Machine-learning estimates, not calculations

According to ML-r²SCAN+rVV10, the Pm-3n V3Si(110)/P-3m1 Er2O2Se(0001) interface (remark: this method failed a lab check: work of separation) has a work per unit area to separate the interface into two free surfaces of 2.47 J/m2.
At the ML-r²SCAN+rVV10 level, the P4/mbm Hf3Si2(111)/P213 RuSi(110) interface (remark: this method failed a lab check: work of separation) shows a work per unit area to separate the interface into two free surfaces of 3.96 J/m2.
According to ML-r²SCAN+rVV10, the P63/mcm Zr5Ge3(0001)/Fm-3m Al(111) interface has a work per unit area to separate the interface into two free surfaces of 2.69 J/m2.
According to ML-r²SCAN+rVV10, Fd-3m MgCu2(111) on Pm-3m CsPbBr3(100) (remark: this method failed a lab check: work of separation) has a work per unit area to separate the interface into two free surfaces of 0.98 J/m2.
At the ML-r²SCAN+rVV10 level, the P4/mmm FePt(001)/P63/mcm Hf5Si3(10-11) interface shows a work per unit area to separate the interface into two free surfaces of 4.16 J/m2.
At the ML-r²SCAN+rVV10 level, the Pnma PdGe(011)/C2/c Ta2O5(100) interface (remark: this method failed a lab check: work of separation) shows a work per unit area to separate the interface into two free surfaces of 0.69 J/m2.
At the ML-r²SCAN+rVV10 level, the interface between Mg(0001) and Ca-terminated orthorhombic perovskite-type CaSnO3(010) (remark: this method failed a lab check: a work of adhesion's change between two substrates) shows a reversible work per unit area to separate the interface into two free surfaces of 1.05 J/m2.
According to ML-r²SCAN+rVV10, the Fm-3m TbAs(100)/P63/mmc Hf(10-10) interface has a work per unit area to separate the interface into two free surfaces of 2.43 J/m2.
At the ML-r²SCAN+rVV10 level, the P6/mmm LaGa2(10-12)/Im-3m W(110) interface shows a work per unit area to separate the interface into two free surfaces of 3.07 J/m2.
At the ML-r²SCAN+rVV10 level, the P6/mmm YCu5(0001)/P213 FeSi(110) interface (remark: this method failed a lab check: work of separation) shows a work per unit area to separate the interface into two free surfaces of 3.43 J/m2.
At the ML-r²SCAN+rVV10 level, the interface between Al(111) and wolframite-type InTaO4(−111) (remark: this method failed a lab check: a work of adhesion's change between two substrates) shows a reversible work per unit area to separate the interface into two free surfaces of 1.44 J/m2.
At the ML-r²SCAN+rVV10 level, the P21/m TaSe3(001)/Pa-3 PtAs2(110) interface (remark: this method failed a lab check: work of separation) shows a work per unit area to separate the interface into two free surfaces of 0.75 J/m2.
At the ML-r²SCAN+rVV10 level, the Pm-3m Cu3Au(100)/Pm-3m TmTl(100) interface shows a work per unit area to separate the interface into two free surfaces of 3.19 J/m2.
According to ML-r²SCAN+rVV10, the Cmcm Pd3S(001)/Fm-3m LiCl(100) interface (remark: this method failed a lab check: work of separation) has a work per unit area to separate the interface into two free surfaces of 0.65 J/m2.
At the ML-r²SCAN+rVV10 level, Au(001) on ZnO(11−20) (wurtzite structure) (remark: this method failed a lab check: a work of adhesion's change between two substrates) shows a reversible work per unit area to separate the interface into two free surfaces of 1.14 J/m2.
According to ML-r²SCAN+rVV10, P63/mmc NbSe2(0001) on R-3 YI3(0001) (remark: this method failed a lab check: work of separation) has a work per unit area to separate the interface into two free surfaces of 0.21 J/m2.
At the ML-r²SCAN+rVV10 level, the I4/m Zr5Te4(110)/P6/mmm YB2(11-20) interface shows a work per unit area to separate the interface into two free surfaces of 1.62 J/m2.
At the ML-r²SCAN+rVV10 level, the Pnma ZrPtGe(001)/F-43m CdSe(110) interface (remark: this method failed a lab check: work of separation) shows a work per unit area to separate the interface into two free surfaces of 1.33 J/m2.
According to ML-r²SCAN+rVV10, the Pm-3m MgAg(110)/Pbcm PbO(100) interface (remark: this method failed a lab check: work of separation) has a work per unit area to separate the interface into two free surfaces of 0.47 J/m2.
At the ML-r²SCAN+rVV10 level, the P63/mmc Pt2Si3(0001)/P63/mmc Co(0001) interface shows a work per unit area to separate the interface into two free surfaces of 3.77 J/m2.
According to ML-r²SCAN+rVV10, the interface between K(110) and orthorhombic perovskite-type NaTaO3(010) (remark: this method failed a lab check: a work of adhesion's change between two substrates) has a reversible work per unit area to separate the interface into two free surfaces of 0.7 J/m2.
At the ML-r²SCAN+rVV10 level, the P4/mmm CuAu(110)/I4/m Ti4O5(101) interface shows a work per unit area to separate the interface into two free surfaces of 3.12 J/m2.
At the ML-r²SCAN+rVV10 level, the P63/mmc Pm(0001)/Fm-3m HfN(100) interface shows a work per unit area to separate the interface into two free surfaces of 2.14 J/m2.
According to ML-r²SCAN+rVV10, the I41/amd Mo2N(001)/I4/mmm In(110) interface has a work per unit area to separate the interface into two free surfaces of 1.98 J/m2.
At the ML-r²SCAN+rVV10 level, the interface between Ag(001) and Mo-terminated rhombohedral MoB2-type MoB2(0001) (remark: this method has passed no lab check, and failed one on pairs that react) shows a reversible work per unit area to separate the interface into two free surfaces of 2.94 J/m2.
According to ML-r²SCAN+rVV10, Pmmn Ag3Sn(100) on Pm-3m TbZn(110) has a work per unit area to separate the interface into two free surfaces of 2.02 J/m2.
According to ML-r²SCAN+rVV10, the F-43m AlSb(110)/Pnnm CaCl2(100) interface has a work per unit area to separate the interface into two free surfaces of 0.78 J/m2.
According to ML-r²SCAN+rVV10, the interface between Pb(111) and ζ-Fe2N-type W2C(101) (remark: this method has passed no lab check, and failed one on pairs that react) has a reversible work per unit area to separate the interface into two free surfaces of 2.18 J/m2.
At the ML-r²SCAN+rVV10 level, the R-3m B6O(10-11)/Fm-3m KF(100) interface shows a work per unit area to separate the interface into two free surfaces of 0.89 J/m2.
At the ML-r²SCAN+rVV10 level, the Cmcm NbB(010)/Pnma Fe3C(010) interface shows a work per unit area to separate the interface into two free surfaces of 4.68 J/m2.
At the ML-r²SCAN+rVV10 level, the P4/nmm BiOBr(001)/F-43m AlSb(100) interface shows a work per unit area to separate the interface into two free surfaces of 0.5 J/m2.
According to ML-r²SCAN+rVV10, Fm-3m LaMg3(100) on Pm-3m TiIr3(100) has a work per unit area to separate the interface into two free surfaces of 3.83 J/m2.